# Surrogate-model predictions for real and hypothetical materials (not simulated directly)

Calculations on amorphous Ge52Sb5S26Se17 with ML-r²SCAN+rVV10 (remark: a learned potential made the glass) yield a formation energy of -0.08 eV/atom.
Calculations on amorphous silicon yttrium magnesium oxide (Si0.55Y0.23Mg0.22O1.665) with ML-r²SCAN+rVV10 (remark: a learned potential made the glass) yield a formation energy of -3.20 eV/atom.
Calculations on amorphous hafnium aluminum zirconium oxide (Hf0.44Al0.3Zr0.26O1.85) with ML-r²SCAN+rVV10 (remark: a learned potential made the glass) yield a formation energy of -3.57 eV/atom.
With ML-r²SCAN+rVV10, we obtain for amorphous Ge-Te-Se (31 at.% Te and 28 at.% Se, balance Ge) (remark: a learned potential made the glass) a formation energy of -0.04 eV/atom.
With ML-r²SCAN+rVV10, we obtain for amorphous Si88Fe12 oxynitride with 25% N (remark: a learned potential made the glass) a formation energy of -2.32 eV/atom.
Calculations on amorphous Te39Al24La21N16 oxide with ML-r²SCAN+rVV10 (remark: a learned potential made the glass) yield a formation energy of -2.17 eV/atom.
Calculations on amorphous Hf75Ba25 oxide with ML-r²SCAN+rVV10 (remark: a learned potential made the glass) yield a formation energy of -3.65 eV/atom.
With ML-r²SCAN+rVV10, we obtain for amorphous Y53Zr25Al22 oxide (remark: a learned potential made the glass) a formation energy of -3.68 eV/atom.
Calculations on amorphous Si-Co (13 at.% Co, balance Si) with ML-r2SCAN meta-GGA (remark: a learned potential made the glass) yield a formation energy of 0.19 eV/atom.
Calculations on amorphous S-Li (37 at.% Li, balance S) with ML-r²SCAN+rVV10 (remark: a learned potential made the glass) yield a formation energy of -0.68 eV/atom.
Calculations on amorphous Se-Sn (24 at.% Sn, balance Se) with ML-r²SCAN+rVV10 (remark: a learned potential made the glass) yield a formation energy of -0.17 eV/atom.
Calculations on amorphous C47H33Zn20 at 1.668 g/cm³ with ML-r²SCAN+rVV10 (remark: a learned potential made the glass) yield a formation energy of 0.16 eV/atom.
With ML-r²SCAN+rVV10, we obtain for amorphous S-Te-Ge-As (31 at.% Te, 25 at.% Ge and 3 at.% As, balance S) (remark: a learned potential made the glass) a formation energy of -0.13 eV/atom.
With ML-r²SCAN+rVV10, we obtain for amorphous Si-Ti-Sr-O (cation ratio Si:Ti:Sr = 76:15:9) (remark: a learned potential made the glass) a formation energy of -3.06 eV/atom.
With ML-r²SCAN+rVV10, we obtain for amorphous Hf33.9Sc3.5Si1.6O30.5N30.5 (remark: a learned potential made the glass) a formation energy of -2.68 eV/atom.
With ML-r²SCAN+rVV10, we obtain for amorphous yttrium silicon lutetium hafnium oxide (Y0.43Si0.25Lu0.17Hf0.15O1.7) (remark: a learned potential made the glass) a formation energy of -3.61 eV/atom.
With ML-r²SCAN+rVV10, we obtain for amorphous B64Hf27La9 oxide (remark: a learned potential made the glass) a formation energy of -3.04 eV/atom.
With ML-r2SCAN meta-GGA, we obtain for amorphous W-B-Nb (29 at.% B and 11 at.% Nb, balance W) (remark: a learned potential made the glass) a formation energy of 0.07 eV/atom.
Calculations on amorphous ITZO (In:Zn:Sn = 72:25:3) with ML-r²SCAN+rVV10 (remark: a learned potential made the glass) yield a formation energy of -1.72 eV/atom.
With ML-r²SCAN+rVV10, we obtain for amorphous calcium silicon oxide (Ca0.52Si0.48O1.48) (remark: a learned potential made the glass) a formation energy of -3.22 eV/atom.
With ML-r²SCAN+rVV10, we obtain for amorphous phosphorus titanium zirconium oxide (P0.49Ti0.31Zr0.2O2.245) (remark: a learned potential made the glass) a formation energy of -2.94 eV/atom.
Calculations on amorphous Si68Nb17Ta8Zr7 oxynitride with 20% N with ML-r²SCAN+rVV10 (remark: a learned potential made the glass) yield a formation energy of -2.55 eV/atom.
With ML-r²SCAN+rVV10, we obtain for amorphous Se-Ge-As (33 at.% Ge and 16 at.% As, balance Se) (remark: a learned potential made the glass) a formation energy of -0.12 eV/atom.
Calculations on amorphous Si27.4Ba14.1O37.4N21 with ML-r²SCAN+rVV10 (remark: a learned potential made the glass) yield a formation energy of -2.42 eV/atom.